Formula & Symmetry & System & Method & Remark & Result \\
\hline
amorphous As54Se46 & - & - & ML-r2SCAN+D3 & a learned potential made the glass & ΔE_f 0.0 eV atom⁻¹ \\
Ca2HfO4 & Imma & Sm on Hf's site & ML-hybrid DFT (HSE06) & further charges may be stable; 4f levels left out & acceptor ionization energy (0/-1) 0.8 eV \\
GaN/In0.3125Ga0.6875N heterojunction, strained to Mg0.25Zn0.75O (0001) & - & - & ML-HSE06 + spin-orbit coupling & this method failed a lab check & conduction band lineup (In0.3125Ga0.6875N measured from GaN) -0.8 eV \\
Ge2O(011) surface & Pnnm & - & ML-DFT (r2SCAN) & - & surface energy 0.5 J m-2 \\